Task: estimate the ML-r²SCAN result for GaCu (space group No. 51).
Answer: largest intraband plasma frequency 7.4 eV

Q: What does ML-r²SCAN give for Sr₂PdP₂ (space group No. 12)?
A: The largest intraband plasma frequency is 3.4 eV.

Task: estimate the ML-r²SCAN result for TaIrGe (space group No. 46).
Answer: largest intraband plasma frequency 1.8 eV

Task: estimate the ML-r²SCAN result for Ca₂RuMn₆Si₆ (space group No. 139).
Answer: largest intraband plasma frequency 2.2 eV

Task: estimate the ML-r²SCAN result for Li₂Mg₄Zr₈Ta₁₆C₃ (space group No. 1).
Answer: largest intraband plasma frequency 3.0 eV

Q: What does ML-r²SCAN give for AlSi₂Ge₂Ru₅ (space group No. 21)?
A: The largest intraband plasma frequency is 4.5 eV.

Task: estimate the ML-r²SCAN result for Lu₂Mg₄Te₄Pt (space group No. 125).
Answer: largest intraband plasma frequency 3.0 eV

Task: estimate the ML-r²SCAN result for Mo₆Rh₅Sn (space group No. 167).
Answer: largest intraband plasma frequency 4.2 eV

Task: estimate the ML-r2SCAN+rVV10 result for SnTi₂S₆ (space group No. 12).
Answer: largest intraband plasma frequency 0.6 eV

Task: estimate the ML-r2SCAN+rVV10 result for K4UNp3S8 (space group R-3m).
Answer: largest intraband plasma frequency 0.5 eV

Q: What does ML-r²SCAN give for Y2CuAl (space group P4mm)?
A: The largest intraband plasma frequency is 3.6 eV.

Task: estimate the ML-r²SCAN result for DyZnFeSiNi₂ (space group No. 12).
Answer: largest intraband plasma frequency 2.6 eV

Q: What does ML-r²SCAN give for Ca3Si2Ge4SbP2 (space group C2/m)?
A: The largest intraband plasma frequency is 4.0 eV.

Task: estimate the ML-r²SCAN result for TeCu2Zn10 (space group Fmmm).
Answer: largest intraband plasma frequency 6.2 eV

Q: What does ML-r²SCAN give for ordered CuMg₀.₂Zn₀.₈ (space group No. 123)?
A: The largest intraband plasma frequency is 8.9 eV.

Q: What does ML-r²SCAN give for ZrPdVAg (space group No. 164)?
A: The largest intraband plasma frequency is 2.9 eV.

Task: estimate the ML-r²SCAN result for Gd5B3 (space group P63/mcm).
Answer: largest intraband plasma frequency 2.2 eV

Task: estimate the ML-r²SCAN result for Cu₂Pt₈Ge (space group No. 38).
Answer: largest intraband plasma frequency 4.0 eV

Q: What does ML-r²SCAN give for La₃Zn₁₀Sn₁₀Pd₂ (space group No. 11)?
A: The largest intraband plasma frequency is 3.9 eV.

Q: What does ML-r²SCAN give for Ta2Ti4Ga3C3 (space group C2/c)?
A: The largest intraband plasma frequency is 3.4 eV.

Task: estimate the ML-r²SCAN result for La₁₂MnGa₈Ir₆ (space group No. 189).
Answer: largest intraband plasma frequency 2.0 eV

Q: What does ML-r²SCAN give for Zr₈Sn₂C₃N₃ (space group No. 164)?
A: The largest intraband plasma frequency is 3.9 eV.

Q: What does ML-r²SCAN give for Sr2Al4BiAs3 (space group P-4m2)?
A: The largest intraband plasma frequency is 5.4 eV.

Task: estimate the ML-r²SCAN result for Ca₅Pt₁₉P₁₂ (space group No. 189).
Answer: largest intraband plasma frequency 3.1 eV

Task: estimate the ML-r2SCAN+U result for AgCu₂O₄ (space group No. 166).
Answer: largest intraband plasma frequency 2.7 eV

Q: What does ML-r2SCAN+rVV10 give for Sr₂AsSe₄ (space group No. 55)?
A: The largest intraband plasma frequency is 2.6 eV.

Q: What does ML-r²SCAN give for BaAuZn₂Ge (space group No. 123)?
A: The largest intraband plasma frequency is 4.9 eV.

Task: estimate the ML-r²SCAN result for YW₃B₂ (space group No. 191).
Answer: largest intraband plasma frequency 5.0 eV

Q: What does ML-r²SCAN give for Ag3Y4 (space group I4/mmm)?
A: The largest intraband plasma frequency is 3.8 eV.

Q: What does ML-r²SCAN give for Ti₁₂PdSc₃ (space group No. 47)?
A: The largest intraband plasma frequency is 2.0 eV.

Q: What does ML-r²SCAN give for Y₂Ni₃IrAl₄ (space group No. 115)?
A: The largest intraband plasma frequency is 4.8 eV.

Task: estimate the ML-r²SCAN result for Hf₈TiNiIrAuO₄ (space group No. 6).
Answer: largest intraband plasma frequency 3.1 eV